Estimated by a model fitted to DFT

We ran ML-predicted HSE06 on the Te_O-Zr_Hf complex in monoclinic HfO2 and found that its binding energy of the pair in charge state -2 is 0.55 eV.
We ran ML-predicted HSE06 on a copper interstitial next to a manganese interstitial in 4H-SiC (space group P63mc) and found that its binding energy (positive if they attract) (Cu_i(0) + Mn_i(0) → Cu_i–Mn_i(0)) is 1.25 eV.
When the first-neighbour pair formed by the O interstitial and the Li interstitial in α-quartz SiO2 is calculated with ML-HSE06, the fixed-charge binding energy (q = +1) is 0.24 eV.
We ran estimated r2SCAN on Au interstitial carrying total charge -1 in Ga2O3 (β-phase) and found that its long-range migration barrier is 0.84 eV.
We ran estimated HSE06 on the Be_Al-Cr_i pair in α-Al2O3 and found that its fixed-charge binding energy for Be_Al(0) + Cr_i(+3) → Be_Al–Cr_i(+3) is 1.46 eV.
We ran estimated HSE06 on Y migration by the vacancy mechanism in Si (space group Fd-3m) (diamond-cubic, on Si's site, paired with a vacancy of Si, charge +1) and found that its rate-limiting migration barrier is 2.52 eV.
When a single Mo atom replacing Ga and Ta occupying one Ga site side by side in wurtzite GaN is calculated with surrogate HSE06, the binding energy in the neutral charge state is 0.67 eV.
We ran ML-predicted HSE06 on the Sb_Ge-Na_i pair in zinc-blende SiGe (an ordered alloy) and found that its binding energy at E_F = the conduction band's bottom is 0.11 eV.